Estimates from a network trained on simulations for materials that may not exist (not calculations)

Formula, Space group, Functional, Result
rhombohedral LiYO₂, R3̄m, ML-DFT (r2SCAN), mean lattice thermal conductivity with one isotope of each element at 300 K by the Boltzmann equation in r2SCAN 3.9 W/(m K)
monoclinic Nb₃Na₂CsS₆(111̄), P2/c, ML-r2SCAN+rVV10, ionization energy 3.18 eV